Estimates, from a fitted model

# ML-estimated band gap [electron volts]; ML-estimated bulk modulus K [GPa]; ML-estimated tensile modulus [gigapascals]; ML-estimated coefficient of thermal conductivity [W/(m K)]
SrFeSeO (space group Pnma, No. 62), 1.6 62 75 2.58
Ba0.8Mg0.2RuSe3, 0.31 53 56 0.72
CsCuSbO3, 2.1 33.3 44 1.21
Sr3As0.99Sb0.01N, 1.2 55 90 1.84
CeC0.0034N0.0008O2, 3.3 211 220 11.0
Mg0.2Zn1.8SbN3, 1.9 133 170 12.4
SrZrSe3 (strontium zirconium selenide) (space group Pnma, No. 62), 1.2 62 72 0.97
Zr0.98Hf0.02Te0.97Se1.03, 0.43 34.6 52 2.87
Tl3VS2.8O1.2 (space group I-43m, No. 217), 1.7 26.2 24 0.405
KI0.05Br0.95, 6.9 14.9 19 2.57
CsAl2Ag3Te5, 1.9 24.2 29 0.330
SrRb2Ta2O7, 3.8 95 140 1.77
SiSnS3, 2.6 20.5 35 1.71
GaTe0.2Se0.8, 1.9 34.6 46 7.4
Sr7Ti3P2H6O13, 2.2 65 100 1.85
CuCSN0.9P0.1I0.01, 3.6 36.7 39 2.19